The (110) facet of Sr2MgN2 in I4/mmm (from the bulk band edges) was studied in ML-HSE06 hybrid DFT, where its E_vac − E_VBM equals 3.4 eV.
Within ML-r2SCAN meta-GGA, InNb3(PO4)6 in R3 is found to have an electron effective mass of 8 m_0.
Within ML-r2SCAN+U, the (110) facet of Fe2WO6 in P42/mnm is found to have an E_vac − E_VBM of 7.5 eV.
GeC in F-43m was studied in ML-r2SCAN meta-GGA, where its formation energy per atom equals 0.2 eV/atom.